Approximate values: calculated results with some random noise added.

Result for the Si0.75Ge0.25/Si(110) heterojunction with In on an interfacial Ge or Si site (1.19×10¹⁴ per cm²) (remark: the alloy is an ordered stand-in), approximate r²SCAN level, ΔE_seg (Si0.75Ge0.25 bulk → interface): about -0.01 eV.
This section concerns C in place of As at the interface of AlAs on GaAs(001) (0.78×10¹⁴ per cm²), whose ΔE_seg (AlAs bulk → interface) in approximate r²SCAN is -0.14 eV.
Approximate r²SCAN predicts the ΔE_seg (GaSb bulk → interface) for manganese substituted for gallium at the interface of InAs grown on GaSb(001) (1.33×10¹⁴ per cm²) to be about -0.01 eV.
For reference, the approximate HSE06 ΔE_seg (GaAs bulk → interface) for magnesium sitting on aluminum or gallium sites where the Al0.5Ga0.5As layer meets the underlying GaAs(001) (1.56×10¹⁴ per cm²) is 0.0 eV.
Approximate HSE06 | Bi in place of Ge or Si at the interface of Ge on Si(111) (1.95×10¹⁴ per cm²) | interfacial segregation energy (Ge bulk reference) | about -0.22 eV
What does approximate r²SCAN give for the interfacial segregation energy (Si bulk reference) of the Si0.5Ge0.5/Si(111) heterojunction with Be on an interfacial Ge or Si site (1.95×10¹⁴ per cm²) (remark: the alloy is an ordered stand-in)? -0.6 eV.
If approximate r²SCAN is used for phosphorus substituted for arsenic at the interface of AlAs grown on GaAs(001) (0.78×10¹⁴ per cm²), the resulting ΔE_seg (AlAs bulk → interface) is 0.13 eV.
We report the approximate HSE06 interfacial segregation energy (Si bulk reference) for Tl in place of Ge or Si at the interface of Ge on Si(110) (1.59×10¹⁴ per cm²) as -0.45 eV.
The approximate r²SCAN ΔE_seg (AlAs bulk → interface) for bismuth substituted for arsenic at the interface of AlAs grown on GaAs(001) (0.78×10¹⁴ per cm²) is about -0.36 eV.
Checked the approximate r²SCAN ΔE_seg (Al0.25Ga0.75As bulk → interface) for beryllium sitting on aluminum or gallium sites where the Al0.25Ga0.75As layer meets the underlying GaAs(001) (0.78×10¹⁴ per cm²) and got -0.07 eV.
For O in place of N at the interface of Al0.25Ga0.75N on GaN(0001) (2.85×10¹⁴ per cm²), the ΔE_seg (Al0.25Ga0.75N bulk → interface) expected from approximate r²SCAN is about 0.01 eV.
